ML-DFT (r2SCAN) gives Cu₇La₃Rh₂ (R-3m) a width of hyperbolic range of 0.000 eV.
ML-DFT (r2SCAN) predicts that Rh2RuTi3 (P63/mmc) has a size of the spin polarisation at Fermi level of 5.3 %.
ML-DFT (r2SCAN) gives orthorhombic dicalcium stannide a vibrational free energy (600 K) of -196 meV/atom.
ML-DFT (r2SCAN) predicts that Bi₃ClO₂SSe (P-1) has a hole mass (along c) of 2.04 m_e.
ML-DFT (r2SCAN) gives magnesium tin nitride (I-42d) a largest harvesting figure of 4.12 GPa.
ML-r2SCAN+rVV10 gives H₆Mg₃N₁₈O₁₂ (R-3) an elastic constant (C11) of 69 GPa.
ML-DFT (r2SCAN) gives IrO₃Y (Pnma) (at 300 K) a lattice thermal conductivity (c) of 5.5 W/(m K).
ML-DFT (r2SCAN) predicts that Cu₇Mn₅ (I4mm) has a Poisson ratio of 0.306.
ML-r2SCAN+U predicts that BaCaCu₂O₄ (P4/mmm) has a distance to the next conduction band of 0.64 eV.
ML-r2SCAN with spin–orbit coupling predicts that AgCCs₅O₅ (P-1) has a conduction spin splitting of 0.0 meV.
ML-DFT (r2SCAN) predicts that Y2Ir2In3 (C2/m) has a Debye temperature of 247 K.
ML-DFT (r2SCAN) predicts that Cu₂O₃Zr (P1) (at 300 K) has a tunnelling percent of conductivity of 17.6.